Learned estimates of DFT results for known or invented materials (not calculations)

Calculations on amorphous Fe89N11 at 2.413 g/cm³ with ML-r2SCAN+rVV10 (remark: a learned potential made the glass) yield a ΔE$_f$ of 0.23 eV atom⁻¹.